All results below come from a machine-learned surrogate that estimates what the named method would give; none is a calculation or measurement. Some random noise has been added.

When the Agᵢ–Coᵢ complex in beta-Ga₂O₃ (C2/m) is treated with surrogate HSE06 hybrid DFT, the pairing energy (positive means attraction) for neutral defects is 0.0 eV.
With exchange and correlation described by surrogate HSE06 hybrid DFT, the binding energy of the complex (neutral defects, > 0 is attractive) for the (V$_\text{O}$–Ga$_\text{Ge}$) defect complex in α-quartz GeO$_2$ is 2.5 eV.
Entry for a complex of the V_Mo defect and Be occupying one Mo site at nearest-neighbour separation in ML MoSe2: surrogate HSE06 hybrid DFT association energy (energy released on pairing, with all species neutral) = 1.19 eV.
If you need the E_bind for neutral pair from neutral constituents (positive if bound) for the Mo-Cr pair (Mo_In–Cr_In) in ZB indium phosphide, surrogate HSE06 hybrid DFT gives 0.0 eV.
The surrogate HSE06 hybrid DFT value of the binding energy (positive if they attract) (between neutral defects) for an arsenic substitutional on beryllium neighboring a palladium substitutional on beryllium in bromellite (BeO) is about 3.72 eV.
